{"compound": "Er2MnCu2", "space_group": "Immm", "method": "ML-r²SCAN", "shear modulus [GPa]": 29.0}